Estimates for ideal, clean interfaces

Formula & Theory & Remark & Work of separation [J/m²] \\
\hline
P-3m1 SrMg2N2(10-11) on Pnma SnS(100) & ML-r2SCAN+rVV10 & - & 0.52 \\
Na$_2$Se (110) deposited on perovskite CaSnO$_3$ (001) & ML-r2SCAN+rVV10 & - & 0.89 \\
TiO (201) deposited on SrMg$_2$As$_2$ (10-11) & ML-r2SCAN+rVV10 & this method failed a lab check: work of separation & 1.43 \\
Bi(0001) on BeAl2O4(101) (olivine structure) & ML-r2SCAN+rVV10 & this method failed a lab check: a work of adhesion's change between two substrates & 0.46 \\
MgI$_2$ (01-11) deposited on GaAs (100) & ML-r2SCAN+rVV10 & - & 0.37 \\
La$_2$O$_2$S (0001) deposited on SrMg$_2$Sb$_2$ (0001) & ML-r2SCAN+rVV10 & - & 0.93 \\
Na (110) deposited on Er$_2$O$_2$Se (0001) & ML-r2SCAN+rVV10 & this method failed a lab check: work of separation & 0.76 \\
LiPd (0001) deposited on Bi$_2$Te$_3$ (0001) & ML-r2SCAN+rVV10 & this method failed a lab check: work of separation & 1.31 \\
PdTe$_2$ (0001) deposited on ZrTe$_2$ (0001) & ML-r2SCAN+rVV10 & - & 0.42 \\
NiSi (011) deposited on YCuS$_2$ (100) & ML-r2SCAN+rVV10 & this method failed a lab check: work of separation & 1.04 \\
Pnna SnWO4(010) on P3121 GeO2(10-10) & ML-r2SCAN+rVV10 & - & 1.54 \\
I4/mcm CoSn2(101) on P-6m2 LiPd(10-10) & ML-r2SCAN+rVV10 & - & 2.44 \\
CdF$_2$ (111) deposited on Ba$_5$Nb$_4$O$_{15}$ (0001) & ML-r2SCAN+rVV10 & - & 0.56 \\
NiTe$_2$ (0001) deposited on SrTe (100) & ML-r2SCAN+rVV10 & this method failed a lab check: work of separation & 0.43 \\
Na (110) on an anatase-type TiO$_2$ (001) substrate & ML-r2SCAN+rVV10 & this method failed a lab check: a work of adhesion's change between two substrates & 1.35 \\
WSe$_2$ (0001) deposited on SrBi$_2$Ta$_2$O$_9$ (110) & ML-r2SCAN+rVV10 & - & 0.33 \\
NiSi$_2$ (111) deposited on monoclinic BiVO$_4$ (11-1) & ML-r2SCAN+rVV10 & this method failed a lab check: work of separation & 1.13 \\
AgLaOS (001) deposited on Al$_4$C$_3$ (0001) & ML-r2SCAN+rVV10 & - & 1.34 \\
KNbO$_3$ (010) deposited on SiGe (110) & ML-r2SCAN+rVV10 & - & 1.56 \\
Fm-3m CaTe(100) on Fm-3m CaSe(100) & ML-r2SCAN+rVV10 & - & 0.33 \\
Ca$_2$Sn (001) deposited on Cs$_2$S$_3$ (110) & ML-r2SCAN+rVV10 & - & 0.99 \\
Ag (100) deposited on Ca$_4$As$_2$O (101) & ML-r2SCAN+rVV10 & this method failed a lab check: work of separation & 1.16 \\
Ba$_2$Nb$_5$O$_9$ (001) deposited on monoclinic MoO$_2$ (010) & ML-r2SCAN+rVV10 & - & 2.12 \\
TiSi (210) deposited on Na$_3$OCl (100) & ML-r2SCAN+rVV10 & this method failed a lab check: work of separation & 1.3 \\
Pnma SrNbO3(010) on P42/mnm Ti2N(111) & ML-r2SCAN+rVV10 & - & 3.2 \\
cubic ZrO$_2$ (111) deposited on Y$_6$WO$_{12}$ (01-12) & ML-r2SCAN+rVV10 & - & 1.5 \\
Mg (0001) on a TiSi (110) substrate & ML-r2SCAN+rVV10 & this method has passed no lab check, and failed one on pairs that react & 1.55 \\
CuTe (001) deposited on TiW (100) [bcc (100)] & ML-r2SCAN+rVV10 & - & 2.41 \\
Re (0001) on a B-terminated Ta$_2$B (001) substrate & ML-r2SCAN+rVV10 & this method has passed no lab check, and failed one on pairs that react & 5.56 \\
Pr$_2$O$_2$S (0001) deposited on LaOCl (001) & ML-r2SCAN+rVV10 & - & 0.41 \\
titanium (0001) [P6$_3$/mmc]/barium hexafluorostannate (01$\bar{1}$2) [R$\bar{3}$] interface & ML-r2SCAN+rVV10 & this method failed a lab check: work of separation & 3.41 \\
Sn (110) deposited on LaH$_2$ (110) & ML-r2SCAN+rVV10 & - & 1.43 \\